Values estimated by a neural network for materials that may not exist (not calculations):

When Li₂CaSiO₄ (Pmn2₁) is calculated with ML-r²SCAN+U, the electron mass parallel to the c-axis is 0.55 mₑ.

We ran ML-r²SCAN+rVV10 on Ba2TeS (Pmn21) and found that its electron mass parallel to the c-axis is 0.45 mₑ.

When FrPb(SiO₃)F (P-6m2) is calculated with ML-r²SCAN, the electron mass parallel to the c-axis is 0.87 mₑ.

We ran ML-r²SCAN on Th₄IO₁₀ (I4/m) and found that its electron mass parallel to the c-axis is 3.5 mₑ.

When RbNaPbF₆ (P-3m1) is calculated with ML-r²SCAN, the electron mass parallel to the c-axis is 1.51 mₑ.

When Tl2Zr(AsO4)2 (P-3) is calculated with ML-r²SCAN, the electron mass parallel to the c-axis is 1.43 mₑ.

We ran ML-r²SCAN on LiPbUS₄ (Imma) and found that its electron mass parallel to the c-axis is 9.6 mₑ.

We ran ML-r²SCAN+U on Li₂InO(As₂O₇) (P2₁/c) and found that its electron mass parallel to the c-axis is 3.7 mₑ.

We ran ML-r²SCAN on Na₂TiO₃ (Pnma) and found that its electron mass parallel to the c-axis is 3.6 mₑ.

When Rb₂CuTaS₄ (P-6m2) is calculated with ML-r²SCAN+rVV10, the electron mass parallel to the c-axis is 5.0 mₑ.

When AlCuTe₃Br (P2₁/c) is calculated with ML-r²SCAN, the electron mass parallel to the c-axis is 0.78 mₑ.

When K₃BiAs₆S₁₂ (P-3) is calculated with ML-r²SCAN+rVV10, the electron mass parallel to the c-axis is 1.31 mₑ.

We ran ML-r²SCAN on ZnBeS2 (I-42d) and found that its electron mass parallel to the c-axis is 0.57 mₑ.

When BaSiF6 (R-3) is calculated with ML-r²SCAN, the electron mass parallel to the c-axis is 0.56 mₑ.

When Ac(HF)(BF₄)₂F (P2₁/m) is calculated with ML-r²SCAN, the electron mass parallel to the c-axis is 0.64 mₑ.

When GdMnAsO (P4/nmm) is calculated with ML-r²SCAN, the electron mass parallel to the c-axis is 9.8 mₑ.